Crystal, Method, Remark, VBO (first layer relative to the second layer) [eV]
junction between GaSb and In0.6875Al0.25Ga0.0625As0.6875Sb0.3125 grown on InP(001), ML-HSE06 + spin-orbit coupling, this method failed a lab check, 0.51